crystal; space group; functional; remark; top zone-centre optical mode [cm⁻¹]
CaAl2Si6O16; P1; ML-DFT (r2SCAN); without LO-TO splitting; 1216
LiTbSe2; R-3m; ML-DFT (r2SCAN); without LO-TO splitting; 241
Sc3As2O; Immm; ML-DFT (r2SCAN); without LO-TO splitting; 399
CsThMo2O8Cl; P21/c; ML-DFT (r2SCAN); without LO-TO splitting; 995
SiTa3O6; R-3; ML-r²SCAN+U; without LO-TO splitting; 872
GePoO4; Cc; ML-r²SCANh; without LO-TO splitting; 828
Sn7O13; P-1; ML-r²SCAN+U; without LO-TO splitting; 752
Cu8Ga7ZrO16; P1; ML-DFT (r2SCAN); without LO-TO splitting; 753
CaHf4Mg3N8; R-3m; ML-DFT (r2SCAN); without LO-TO splitting; 681
NiMoO4; Cmcm; ML-DFT (r2SCAN); without LO-TO splitting; 964
C34H44; P-1; ML-DFT (r2SCAN); without LO-TO splitting; 3243
Na2BeF4; Ama2; ML-DFT (r2SCAN); without LO-TO splitting; 852